Estimated by a model fitted to DFT

When I on O's site next to interstitial F in monoclinic HfO2 in P21/c is calculated with estimated hybrid DFT (HSE06) (remark: shallow levels aren't counted), the (6+/4+) level relative to the valence band maximum is 0.45 eV.